Estimates for ideal, clean interfaces

When Al(100)/TaSb2(20-1) is calculated with ML-estimated r2SCAN+rVV10, the W_sep is 1.47 J m⁻².